- Os(0001) on NaTaO3(001) (orthorhombic perovskite structure): ML-r2SCAN+rVV10 with HSE06 band edges electron barrier 0.59 eV
- Tc4Pd3Mg (P-6m2), neutral Mg vacancy, Mg-rich: ML-r2SCAN formation energy 2.24 eV
- TiCu on Ga2AsP(110): ML-r2SCAN interface energy -0.25 J/m²
- Lu$_5$Si$_3$/ZnS (001) Schottky junction: ML-r2SCAN interface energy -1.12 J/m²
- CuInPoSe (P-62m): ML-r2SCAN+rVV10 shear modulus 16.1 GPa
- GaAs$_{1-x}$Sb$_x$ (x = 0.75)/AlAs$_{1-x}$Sb$_x$ (x = 0.6875) heterojunction, (001) orientation, at the in-plane lattice constant of In$_{0.125}$Al$_{0.875}$Sb: ML-HSE06+SOC (remark: this method failed a lab check) electron barrier from the first layer into the second 0.60 eV
- orthorhombic SrAl$_2$O$_4$ (strontium aluminate) (No. 62), (101) face: ML-r2SCAN+rVV10 ionization energy 5.84 eV
- orthorhombic NaKTe (No. 62), Cl$_{Te}$: ML-HSE06 (remark: further charges may be stable) transition level above valence band (+1/0) 2.77 eV
- MgS$_{0.125}$Se$_{0.5625}$Te$_{0.3125}$/Zn$_{0.125}$Cd$_{0.875}$S$_{0.625}$Se$_{0.375}$ heterojunction, (001) orientation, at the in-plane lattice constant of InP: ML-HSE06+SOC (remark: this method failed a lab check) hole barrier from the first layer into the second 0.31 eV
- tetragonal WSi$_2$ (101)/fluorite CaF$_2$ (111), fit 3: ML-r2SCAN+rVV10 with HSE06 band edges (remark: this method failed a lab check) electron barrier 3.50 eV
- a-Hf$_{0.91}$Ta$_{0.09}$O$_{1.22}$N$_{0.55}$: ML-r2SCAN+rVV10 (remark: a learned potential made the glass) density 9.87 g/cm³
- a-In$_{12}$Ge$_{37}$Se$_{51}$ (at.%): ML-r2SCAN+D3 (remark: a learned potential made the glass) formation energy -0.23 eV/atom